Estimates, from a fitted model

compound | ML-estimated Debye temperature θ_D [kelvins]
V1.93Fe0.07GeC: 519
Bi3Nb5: 201
TiNiBa3O6: 353
Gd2Zn5Sn: 269
Au2InCe2: 176
Rb2CsIn0.99Cr0.01F6: 220
V4Si3Pt6O22: 364
Pt4Eu3: 187
Fe0.99Te0.47Se0.53: 194
Pt3Nb4Te16: 177
Pd2SnGe: 264
Si3O2: 564
Ag3Sr3Cs3Sb4: 163
Nb2RbO6: 382
Pb0.2Ge0.2Se0.8Te0.8 (space group Fm-3m): 167
Ca4Ge5Pd5 (space group Cmcm): 297
lanthanum monoxide (LaO): 357
ReRbO3: 418
Ti5Ge2.3Os0.7: 372
Te0.2Se0.8: 157
BiTePt: 190
La0.95Nd0.05FeAsO0.85: 311
CrSiS3: 337
Na0.95Ni1.767Co0.093S2 (space group I4/mmm): 285